Predictions of a model fitted to DFT for real and hypothetical materials:

formula; symmetry; case; theory; remark; result
Ni(001)/KCl(001) stack; -; -; ML-r2SCAN+rVV10 with HSE06 band edges; -; electron injection barrier 2.3 eV
largely disordered PbTi/SiO2 interface; -; -; ML-r²SCAN; "a learned potential made the glass; this method failed a lab check"; effective work function (EWF) 3.9 eV
SrPtTe; P63/mmc; neutral Pt vacancy, Pt-rich; ML-r²SCAN; -; ΔEf 0.1 eV
Y3BO3N2; P-6m2; (11-20) surface; ML-r²SCAN; -; valence band maximum below the vacuum level 3.7 eV
interface of β-(Al0.25Ga0.75)2O3 with β-Al1.25In0.25Ga0.5O3 on β-Al0.5In0.25Ga1.25O3(010); -; -; an ML model of a dielectric-dependent hybrid+SOC; this method failed a lab check; Ev(β-Al0.5Ga1.5O3) - Ev(β-Al1.25In0.25Ga0.5O3) 0.2 eV
Ga2TeSe2; I4_1md, no. 109; Se_Ga center; ML-HSE; further charges may be stable; transition level ε(+/0) measured from the VBM 0.6 eV
body-centered tetragonal In; -; Ir in dilute solid solution; ML-r²SCAN; -; solution energy E_sol (elemental solute reference) 0.8 eV
PdAuVO6; C2/c; at 300 K; ML-r²SCAN; -; kL (no isotope scattering) 9 W/mK
LiSbS2(01-12); P-3m1, no. 164; -; ML-r2SCAN+rVV10; -; γ_surf 0.3 J m-2
NaTaO3/Ba0.5Sr0.5TiO3 on SrSnO3(001); -; -; an ML model of a dielectric-dependent hybrid+SOC; this method failed a lab check; Ev(NaTaO3) - Ev(Ba0.5Sr0.5TiO3) -0.4 eV
InAs; P63mc; In and As on each other's sites, charge: 0; ML-r2SCAN+rVV10; -; swap energy ΔE_swap for two nearby atoms 3.0 eV
ZnCd3Ni18B12Pt2; P3m1; -; ML-r²SCAN; -; ΔEf -0.3 eV/atom
Gd2HfN3; P-3m1, no. 164; -; ML-r²SCAN; -; B0 197 GPa
Hf2Mn2MoN4(001); Pnma, no. 62; -; ML-r²SCAN; -; work function Φ 3.4 eV
amorphous SiO2/HfO2 with a mixed-oxide dipole layer (75% V, 25% Pa); -; -; ML-r²SCAN; "a learned potential made the glass; this method failed a lab check; the HfO2 is largely crystalline"; threshold voltage shift -0.25 V
HfNp3MnCoSi7; P63/mmc; -; ML-r²SCAN; -; ΔEf -0.6 eV/atom
P63mc InN(11-20) on R3c BaB2O4(11-20); -; -; ML-r2SCAN+rVV10 with HSE06 band edges; -; Ev(InN) - Ev(BaB2O4) 2.3 eV
Pt7Cu/ZnTe(001) contact; -; -; ML-r²SCAN; -; interfacial energy γ 0.6 J m-2
Y3Pt/HfSiO4 interface; -; -; ML-r²SCAN; "a learned potential made the glass; this method failed a lab check"; effective work function (EWF) 3.7 eV
TiMgF6; R-3, no. 148; at 300 K; ML-r²SCAN; -; kL (no isotope scattering) 5 W/mK
NbVCdO6; C2; -; ML-r2SCAN and r2SCAN+rVV10; -; static relative permittivity 27
Sr3ScIrO6; R-3c; at 300 K; ML-r²SCAN; -; kL (no isotope scattering) 7 W/mK
Ca7NbInGa2; P21/m; -; ML-r²SCAN; -; ħω_p (r²SCAN) 1.5 eV
K4SnO4; P-1, no. 2; C_O center; ML-HSE; further charges may be stable; transition level ε(0/-) measured from the VBM 3.7 eV
Cu2CdGeSe2S2; Fmm2, no. 42; Fe_Ge center; ML-HSE; further charges may be stable; transition level ε(+/0) measured from the VBM 0.0 eV
Ba5Sn31C35; Imm2, no. 44; -; ML-r²SCAN; without LO-TO splitting; ω_max(Γ) 1309 cm^-1
R-3m CaGa2As2(11-20) on P-3m1 SnS2(0001); -; -; ML-r2SCAN+rVV10 with HSE06 band edges; -; Ev(CaGa2As2) - Ev(SnS2) 2.5 eV
Co3Al2Si(110); P4/mmm, no. 123; -; ML-r²SCAN; -; γ_surf 2.0 J m-2
Na2Pb3ThS6; C2/m; -; ML-r2SCAN+rVV10; without LO-TO splitting; ω_max(Γ) 277 cm^-1
amorphous SiO2/HfO2 with an oxide layer of 75% Y and 25% B; -; -; ML-r²SCAN; "a learned potential made the glass; this method failed a lab check; the HfO2 is largely crystalline"; threshold voltage shift -0.31 V
LaYN2; Pna2_1, no. 33; Y interstitial migration, ion charge: 2, path: the easiest; ML-r2SCAN on a learned potential's paths; -; migration energy ΔEm 1.0 eV
YTiBO7; P-1; -; ML-r2SCAN+rVV10; -; ΔEf -2.7 eV/atom